Estimates, from a fitted model

For each compound: ML-estimated maximum zone-centre phonon frequency [wavenumbers]; ML-estimated formation enthalpy [eV/atom]; ML-estimated Debye temperature [kelvins]; ML-estimated thermal conductivity λ [W/(cm K)]; ML-estimated atomic volume [Å³]
ErSrO3 = 640 -3.37 383 0.032 14.9
Li4La2O5 = 640 -2.84 479 0.026 12.0
Fe0.23Cr1.77O3 (R-3c) = 690 -2.29 656 0.10 9.7
Cs2V3Te16Tl9Sb2 = 280 -0.39 111 0.0028 35
AsGdO22P6Zn7 = 1100 -2.37 425 0.021 12.7
Rb2Pr2V3O10 = 790 -2.93 410 0.018 13.5
Gd0.4La1.6Be2GeO7 = 950 -3.20 491 0.026 12.1
SrH2Cl6O23 = 1900 -0.42 256 0.014 13.6
TeAg2O4 (Fd-3m) = 730 -0.75 212 0.017 14.1
Cs3NaW2O8 = 920 -2.34 200 0.010 20
Ba2GdTcO6 = 750 -2.87 389 0.025 14.9
Ba3ScCrO6 = 620 -3.12 379 0.017 15.5
LiGaB2O5 = 1500 -2.55 570 0.046 9.6
LiHfNO = 700 -2.42 473 0.059 11.0
SMo3I2O14 = 1100 -1.52 268 0.017 15.1
Na7Zn4Co3S12 = 400 -1.02 277 0.016 21